Approximate values from a learned model for known or invented materials.

Crystal & Space group & Theory & Reflectance at the local minimum of the reflection spectrum [%] \\
\hline
V3Rh2Au & P4/mmm & ML-DFT-r2SCAN & 58.7 \\
YHf2As3 & Immm & ML-DFT-r2SCAN & 29.7 \\
tetragonal IrHfLaAs$_{2}$ & P4/nmm, #129 & ML-DFT-r2SCAN & 37.9 \\
monoclinic Pt$_{4}$Mg$_{3}$Y$_{2}$ & P2$_{1}$/c, #14 & ML-DFT-r2SCAN & 47.4 \\
orthorhombic Ga$_{3}$NiSr & Pnma, #62 & ML-DFT-r2SCAN & 50.4 \\
trigonal Al$_{3}$ScMg$_{6}$Sr$_{8}$ & P$\bar{3}$m1, #164 & ML-DFT-r2SCAN & 55.2 \\
Ca5Ni2Bi & I4/mcm & ML-DFT-r2SCAN & 40.3 \\
CoNi5Sn2 & Amm2 & ML-DFT-r2SCAN & 41.4 \\
monoclinic RuPdHg$_{2}$Ga$_{2}$ & C2, #5 & ML-DFT-r2SCAN & 48.4 \\
monoclinic Ga$_{3}$V$_{14}$Ca$_{4}$Ba$_{21}$Si$_{21}$ & Pm, #6 & ML-DFT-r2SCAN & 38.6 \\
monoclinic In$_{2}$SrBa$_{2}$ & C2/m, #12 & ML-DFT-r2SCAN & 42.0 \\
cubic RhCu$_{4}$Hf & F$\bar{4}$3m, #216 & ML-DFT-r2SCAN & 49.0 \\
tetragonal Ru$_{2}$Sn$_{8}$AgZn & I$\bar{4}$2m, #121 & ML-DFT-r2SCAN & 54.9 \\
NpAsSe & P4/nmm & ML-DFT-r2SCAN & 28.1 \\
hexagonal Sn$_{2}$AlZn$_{6}$ & P$\bar{6}$2m, #189 & ML-DFT-r2SCAN & 77.7 \\
tetragonal ZnRu$_{9}$Ge$_{2}$ & I4/mmm, #139 & ML-DFT-r2SCAN & 64.4 \\
tetragonal Zn$_{4}$Cu$_{3}$Pd & P4/mmm, #123 & ML-DFT-r2SCAN & 36.5 \\
tetragonal Ni$_{2}$ErSi$_{2}$ & I4/mmm, #139 & ML-DFT-r2SCAN & 35.0 \\
Ti8Co3NO & C2/m & ML-DFT-r2SCAN & 50.0 \\
cubic Hg$_{3}$Sn$_{2}$Ga$_{4}$Cl$_{3}$ & Pm$\bar{3}$m, #221 & ML-DFT-r2SCAN & 46.7 \\
Sc4AsSe3 & Cmmm & ML-r2SCAN+rVV10 & 14.2 \\
Ca3Cu2Ga3 & Cmcm & ML-DFT-r2SCAN & 51.8 \\
tetragonal Ga$_{9}$Cu$_{2}$Zr & I4$_{1}$/amd, #141 & ML-DFT-r2SCAN & 69.4 \\
orthorhombic Al$_{3}$PdPtNiZr$_{3}$ & Imm2, #44 & ML-DFT-r2SCAN & 51.7 \\
La6P2NO3 & C2/m & ML-r2SCAN+rVV10 & 7.8 \\
monoclinic Mo$_{2}$MgCaN$_{4}$ & P2$_{1}$/m, #11 & ML-DFT-r2SCAN & 31.1 \\
In8Ga3GePd8 & R3m & ML-DFT-r2SCAN & 55.3 \\
tetragonal Li$_{6}$Pt$_{2}$Sr & P4/mmm, #123 & ML-DFT-r2SCAN & 45.8 \\
tetragonal RhPd$_{2}$As & P4/mmm, #123 & ML-DFT-r2SCAN & 59.2 \\
tetragonal Ir$_{5}$ZrY$_{4}$ & P4/mmm, #123 & ML-DFT-r2SCAN & 34.2 \\
monoclinic Nb$_{5}$Zr$_{12}$Se$_{15}$N$_{7}$ & C2/m, #12 & ML-DFT-r2SCAN & 35.4 \\
tetragonal GaNi$_{2}$Co$_{2}$Fe$_{2}$Ge & P$\bar{4}$m2, #115 & ML-DFT-r2SCAN & 45.2 \\